Estimates, from a fitted model

# ML-estimated volume per atom [Å³]; ML-estimated incompressibility [GPa]; ML-estimated Debye θ [K]; ML-estimated heat conductivity [W/m·K]; ML-estimated enthalpy of formation [eV/atom]
CePd2Al 19.50, 94, 211, 17, -0.84
Cr2In6PtO8 14.07, 143, 351, 3.6, -1.74
C11H8F3OSe 10.92, 10.7, 244, 2.2, -0.29
KBi3P2O10 14.36, 65, 306, 1.4, -2.01
Er2NiAl9Ge2 18.00, 87, 392, 25, -0.45
Tl4SnSe4 29.8, 19.4, 114, 0.28, -0.41
Cs2F6Sn 19.76, 18.5, 174, 1.7, -2.98
RbTbZnSe3 28.5, 28.9, 191, 1.1, -1.60
Ni0.9Cr0.1MoO4 12.25, 110, 427, 3.1, -1.81
K3LuO9Se3 (space group Pmn21) 16.94, 30.7, 263, 1.3, -1.88
Na4Te3HgO 27.4, 22.1, 157, 0.62, -0.89
SrCo3V3O12 12.43, 88, 433, 2.5, -2.21
Mn0.46Cd2.54TeO6 (space group R-3, No. 148) 12.66, 140, 363, 2.5, -1.46
Cs0.75Co1.25SeO3F2 16.21, 33.6, 261, 1.3, -1.69
K2Mn3H4S3O16 11.56, 39.5, 357, 1.7, -1.74
AgBi3Se5 (space group P2_1/c, No. 14) 27.0, 47.4, 158, 0.58, -0.30
Pb3Sn2S1.26Se0.74 28.3, 39.4, 142, 5.8, -0.32
In4Pd5 17.50, 122, 244, 30, -0.62
GdAlCo 18.48, 80, 301, 11, -0.42
Na2ZnO2 13.49, 62, 415, 4.5, -1.64
Ca2Cu2YTlO7 (space group P4/mmm, No. 123) 12.70, 109, 400, 2.9, -2.17
Nd2NiOsO6 11.95, 170, 371, 3.1, -2.50
RbBa2Nb3O10 15.05, 91, 383, 1.6, -3.05
CdHg2S3 25.1, 56, 176, 1.3, -0.41
Ba2MgCrO6 (space group Fm-3m, No. 225) 13.04, 121, 455, 3.6, -2.70
RbSb0.25P0.75PbS4 27.2, 19.2, 172, 0.57, -0.74
LaCuCl2 23.6, 42.6, 227, 5.8, -1.75
ZrMnB4 8.94, 223, 868, 37, -0.71
RbAlSi2O6 14.49, 55, 496, 2.8, -3.14
Cs3CoO2 28.3, 25.8, 142, 0.80, -1.24
C4H2TlO2 (space group P2_1/c, No. 14) 12.68, 17.9, 217, 2.0, -0.31
Sr3Al2H6SO8F8 (space group C2/c, No. 15) 10.89, 55, 413, 1.2, -2.69